# Output of a DFT surrogate for possibly hypothetical materials (not first-principles results)

compound; symmetry; system; theory; remark; result
Ca2ZnBe2F3; P63/mmc; -; ML-DFT-r2SCAN; -; bare plasma frequency ωpl 3.51 eV
amorphous Ag57Ga43 oxide; -; -; ML-r2SCAN+rVV10; a learned potential made the glass; formation energy -1.33 eV/atom
Ba0.5Sr0.5TiO3/Y0.5Bi0.5ScO3 on Ba0.5Sr0.5TiO3(001); -; -; an ML model of a dielectric-dependent hybrid + spin-orbit coupling; this method failed a lab check; CBO (Y0.5Bi0.5ScO3 − Ba0.5Sr0.5TiO3) 1.62 eV
LiGeSe2; P-1; N at the Se position (N_Se); ML-DFT-HSE06; further charges may be stable; acceptor level (1-/0) above Ev 0.63 eV
Ba2Ag2NiO2Se2; I4/mmm; vacancy-mediated Ag self-diffusion, ion charge: 1, path: the easiest; ML-HSE06 on a learned potential's paths; -; migration energy barrier 0.13 eV
Cs2ZnGeSeS3; Cmc21; -; ML-DFT-r2SCAN; -; isotopically pure average lattice thermal conductivity at 300 K (r2SCAN, BTE) 0.81 W/m·K
Zr55W45 metallic glass (at.%); -; -; ML-DFT-r2SCAN; a learned potential made the glass; mass density (ρ) 11.09 g/cc
LaBiF6; Amm2; -; ML-DFT-r2SCAN; -; conduction-band effective mass 1.60 m_e
Ti3C2Cl2/ML BiOCl junction; -; -; ML-r2SCAN+rVV10 with HSE06 band edges; this method failed a lab check; φBn -0.02 eV
In0.8125Ga0.1875As/In0.125Al0.875As0.125P0.875 on GaAs(001); -; -; ML-HSE06 + spin-orbit coupling; this method failed a lab check; VBO (In0.8125Ga0.1875As − In0.125Al0.875As0.125P0.875) 1.05 eV
a-Si0.61Ta0.23Y0.09Ti0.07O1.24N0.56; -; -; an ML model of a learned potential; -; mass density (ρ) 4.23 g/cc
Ba3MnBi5O15; Ia-3d; -; ML-DFT-HSE06; -; estimated band gap 0.00 eV
CoSi(110)–Hf(0001) interface; -; -; ML-r2SCAN+rVV10; this method failed a lab check; W_sep 4.09 J/m^2
Ca8Cd3RuTe12; P1; -; ML-r2SCAN+rVV10; -; heat of formation -1.30 eV/atom
copper (Cu); Fm-3m; isolated Bi solute atom; ML-DFT-r2SCAN; -; enthalpy of dissolution of the solute from its elemental form 1.93 eV
NaMnInF6; P42nm; -; ML-DFT-r2SCAN; -; heat of formation -2.91 eV/atom
Sr2MgSb36Ru12; P41; -; ML-DFT-r2SCAN; -; B0 94 GPa
(01-15) Si2VN2 surface; R-3m; -; ML-r2SCAN+rVV10; -; specific surface energy 1.21 J/m^2
CoPt5; P63/mmc; -; ML-DFT-r2SCAN; -; bare plasma frequency ωpl 5.94 eV
FeGaSe2; P4/mmm; (101) surface; ML-DFT-r2SCAN; -; vacuum work function 4.68 eV
NbS4; C2/c; P at the S position (P_S); ML-r2SCAN+rVV10 with HSE06 band edges; further charges may be stable; acceptor level (1-/0) above Ev 0.71 eV
a-Al22P20N58 (at.%); -; -; ML-DFT-r2SCAN; a learned potential made the glass; mass density (ρ) 3.24 g/cc
SmTaB3HO9; C2/c; (11-1) surface; ML-DFT-r2SCAN; -; specific surface energy 0.76 J/m^2
Rb3Ni2NpO6; Cmcm; -; ML-r2SCAN+U; -; conduction-band effective mass 11.7 m_e